Calculated results with some random noise added

Calculations on Ag migration by the vacancy mechanism in Ru in P63/mmc (hcp, on Ru's site, paired with a vacancy of Ru) with approximate r2SCAN yield an energy barrier for diffusion (excluding formation) (in all three dimensions) of 2.15 eV.
With approximate r2SCAN, we obtain for Nb on the Ni site paired with a Ni vacancy in fluorite-type NiSi2 (remark: The r2SCAN search in 96 sites also met a path whose top is at only about 2.6 eV) an energy barrier for diffusion (excluding formation) (in all three dimensions) of 2.8 eV.
Calculations on Be migration by the interstitial mechanism in ZnS in F-43m (zinc-blende, charge +2) with approximate HSE06 yield a migration energy (in all three dimensions) of 1.29 eV.
With approximate HSE06, we obtain for Sn on Ca moving with a neighbouring V_Ca [0] in CaF2 in Fm-3m (fluorite-type) a migration energy (in all three dimensions) of 1.56 eV.
Calculations on F on O moving with a neighbouring V_O in the +1 charge state in quartz-type GeO2 with approximate r2SCAN yield a rate-limiting migration barrier (in all three dimensions) of 3.52 eV.
With approximate r2SCAN, we obtain for diffusing Cu interstitials in the +1 charge state in LaAlO3 in R-3c (rhombohedral) a migration barrier (in all three dimensions) of 1.69 eV.
With approximate r2SCAN, we obtain for Br migration by the interstitial mechanism in SrTiO3 in I4/mcm (tetragonal, charge -1) (remark: r2SCAN's barrier changed by +0.34 eV from the smaller supercell to the larger, so it may not be converged in the cell's size) a migration barrier (in all three dimensions) of 2.28 eV.
With approximate r2SCAN, we obtain for interstitial Si diffusion in TiO2 in P42/mnm (rutile, charge +4) a migration energy (along [0 0 1]) of 0.59 eV.
With approximate r2SCAN, we obtain for interstitially diffusing Co, q = +3 in SnO2 (rutile) (remark: At the highest saddle the closed shell isn't the lowest electronic state; If the spin changes on the way, to 2 unpaired electrons, the barrier in r2SCAN could be as low as 1.11 eV; If the spin changes on the way, to 2 unpaired electrons, the barrier in HSE06 could be as low as 0.92 eV; If the spin changes on the way, to 4 unpaired electrons, the barrier in r2SCAN in the smaller cell could be as low as 1.18 eV) a long-range migration barrier (along [0 0 1]) of 2.11 eV.
With approximate r2SCAN, we obtain for the -1 state of interstitial As in ZnSe (zinc-blende) (remark: In r2SCAN, at the highest saddle, a mostly filled level lies 0.18 eV above the host's conduction edge, so with that method's gap the defect may not hold this charge there) a rate-limiting migration barrier (in all three dimensions) of 0.99 eV.
Calculations on interstitial Si with charge +2 in BAs in F-43m (zinc-blende) with approximate r2SCAN (remark: In r2SCAN a form with the displaced host atom further from the guest, or the host further rearranged, lies up to 0.8 eV below the lowest compact form) yield a rate-limiting migration barrier (in all three dimensions) of 1.43 eV.
Calculations on interstitially diffusing S carrying total charge 0 in 3C-SiC with approximate r2SCAN (remark: r2SCAN's barrier changed by +0.32 eV from the smaller supercell to the larger, so it may not be converged in the cell's size) yield an energy barrier for diffusion (excluding formation) (in all three dimensions) of 1.5 eV.
Calculations on vacancy-mediated magnesium diffusion in Al2O3 in R-3c (corundum, on Al's site, paired with a vacancy of Al, charge -4) with approximate r2SCAN (remark: 1 of the search's elastic bands or relaxations gave no result, which could hide a lower path; The guest and the vacancy have formal charges of one sign, so they may repel, and be kept together only by the definition) yield an activation energy for migration (within the (0 0 1) plane) of 2.72 eV.
Calculations on Cu migration by the interstitial mechanism in Si in Fd-3m (diamond-cubic, charge +1) with approximate r2SCAN yield a migration barrier (in all three dimensions) of 0.26 eV.
Calculations on C on interstitial sites with charge +4 in La2O3 (hexagonal) with approximate r2SCAN (remark: The lowest form's or the saddle's largest moves, in the smaller cell and then in HSE06, add up to over 0.8 Å, so HSE06's value is less sure) yield a rate-limiting migration barrier (within the (0 0 1) plane) of 1.45 eV.
With approximate r2SCAN, we obtain for the -1 state of mobile interstitial Br in GaN in P63mc (wurtzite) a migration energy (in all three dimensions) of 1.15 eV.
With approximate r2SCAN meta-GGA, we obtain for interstitial vanadium diffusion in zincblende AlAs in F-43m (q=+2, unpaired electrons: 3) a migration barrier for 3D percolation of 2.23 eV.
Calculations on interstitially diffusing Mo carrying total charge +2 in HfO2 in Pca21 (polar orthorhombic) with approximate r2SCAN (remark: If the spin changes on the way, to 2 unpaired electrons, the barrier in r2SCAN could be as low as 2.79 eV; If the spin changes on the way, to 2 unpaired electrons, the barrier in HSE06 could be as low as 2.98 eV) yield a migration barrier (along [1 0 0]) of 2.99 eV.
Calculations on the Be interstitial, q = +2 in ZnTe (zinc-blende) with approximate r2SCAN yield a migration energy (in all three dimensions) of 0.54 eV.
Calculations on W interstitial in the +2 charge state in Si2N2O in Cmc21 (orthorhombic, unpaired electrons: 2) with approximate r2SCAN (remark: If the spin changes on the way, to 4 unpaired electrons, the barrier in r2SCAN could be as low as 0.76 eV; If the spin changes on the way, to 4 unpaired electrons, the barrier in HSE06 could be as low as 0.77 eV) yield a migration barrier (along [0 0 1]) of 1.29 eV.
With approximate HSE06, we obtain for Ge_i(+4) in In2O3 (bixbyite) (remark: r2SCAN's barrier changed by -0.67 eV from the smaller supercell to the larger, so it may not be converged in the cell's size) a migration barrier (in all three dimensions) of 1.24 eV.
With approximate r2SCAN, we obtain for the interstitial Br atom with charge +1 in Sc2O3 (bixbyite) a migration enthalpy (in all three dimensions) of 1.49 eV.
Calculations on interstitial W diffusion in GaSb in F-43m (zinc-blende, charge 0) with approximate r2SCAN (remark: At the highest saddle the closed shell isn't the lowest electronic state; If the spin changes on the way, to 2 unpaired electrons, the barrier in r2SCAN in the smaller cell could be as low as 1.24 eV; In r2SCAN, in the smaller cell, this record's own spin lies at only 1.50 eV at the highest saddle of the path with 2 unpaired electrons; If the spin changes on the way, to 4 unpaired electrons, the barrier in HSE06 could be as low as 1.10 eV) yield a migration barrier (in all three dimensions) of 1.55 eV.
Calculations on N on interstitial sites in Au in Fm-3m (fcc) with approximate r2SCAN yield a migration barrier (in all three dimensions) of 0.64 eV.